crystal; symmetry; case; method; ionization potential [eV]
Hg2Sr(BO3)2(2 0 -1) surface; C2/c; -; ML-r2SCAN; 6.14
NaNbO3; P4/mbm; (102) surface; ML-r2SCAN; 6.74